We used a machine-learned model to estimate what the named method would give for every value below; these are not calculations or measurements. Some random noise has been added.

The surrogate HSE06 functional places the complex binding energy (neutral pair from neutral constituents, > 0 is attractive) for the (Cl_{i} + Sc_{Si}) complex in Si at 1.9 eV.
For a vacancy decorated with two Sn on adjacent substitutional sites in Ge (germanium) with interstitial tantalum attached (remark: all defects neutral), the interstitial-to-cluster binding energy expected from surrogate HSE06 is 2.6 eV.
What does surrogate HSE06 give for the association energy (positive if bound) for neutral pair from neutral constituents of a pair made of Ge at a substitutional site and a Mn interstitial defect (Ge(Si)–Mnᵢ) in diamond cubic Si (Fd3̄m)? about 0.3 eV.
Note that the surrogate HSE06 incremental binding energy (separate cluster and interstitial minus the combined complex, all neutral) for the defect in diamond-cubic Ge (No. 227) made by adding one hydrogen atom in an interstitial position to a dopant-vacancy complex of composition Si4V is 1.9 eV.
In the case of an Al_Ge-Fe_i pair in zinc-blende Si0.5Ge0.5 (alloy in an ordered configuration), the association energy (neutral defects, positive = bound) from surrogate HSE06 is 1.1 eV.
Turning to the $\mathrm{B_{Si}}$–$\mathrm{Co_{i}}$ center in zinc-blende SiGe (an ordered alloy), the surrogate HSE06 pairing energy (neutral pair from neutral constituents, positive if bound) amounts to 1.2 eV.
The surrogate HSE06 value of the pairing energy for neutral pair from neutral constituents (> 0 is attractive) for the B–Si complex (B(i)–Si(Ge)) in α-Ge is 0.6 eV.
The surrogate HSE06 prediction for the binding energy of the complex for neutral defects (positive = bound) of the Zr-Al pair (Zr_i–Al_Si) in diamond cubic silicon (Fd-3m) is 1.8 eV.
Property: cumulative binding energy; system: the C2P2V cluster in diamond cubic silicon (remark: all defects neutral); surrogate HSE06 value: 4.8 eV.
Turning to the complex formed by In substituting for Si and W substituting for Si in zinc blende SiGe (alloy in an ordered configuration), the surrogate HSE06 binding energy of the complex (neutral pair from neutral constituents, > 0 is attractive) amounts to 0.78 eV.
Going by surrogate HSE06, the binding energy E_b for neutral defects (positive = bound) for the (V_Si–W_Si) defect complex in zinc-blende Si₀.₅Ge₀.₅ (ordered alloy phase) should be 2.21 eV.
What does surrogate HSE06 give for the interstitial binding energy (relative to the existing neutral cluster and a distant neutral interstitial, positive if bound) of an extra silver atom between lattice sites added to the C4V cluster in diamond cubic Si? 3.9 eV.
Our surrogate HSE06 estimate of the binding energy (positive if they attract) (between neutral defects) for the Bi_{Ge}–N_{Si} pair in zinc-blende Si0.5Ge0.5 (alloy with ordered site occupancy) is 1.7 eV.
According to surrogate HSE06, the incremental binding energy (separate cluster and interstitial minus the combined complex, all neutral) for a single As2V defect in α-Ge with an interstitial zinc atom attached equals 4.3 eV.
Note on Ru on Ge's site next to interstitial Mn in diamond-cubic Ge (Fd-3m): binding energy for neutral defects (isolated defects minus complex) with surrogate HSE06 is 1.6 eV.
Density functional theory with surrogate HSE06 puts the trapping energy (energy released when the neutral cluster binds one more neutral interstitial) for the defect in germanium (Ge) made by adding one fluorine atom in an interstitial position to a vacancy whose nearest neighbours include one S at 1.9 eV.
Going by surrogate HSE06, the sequential binding energy (energy with which the preformed neutral cluster holds one further neutral interstitial) for the N_i defect bound to a vacancy whose nearest neighbours include three Ga in diamond cubic Si (Fd-3m) should be 3.90 eV.
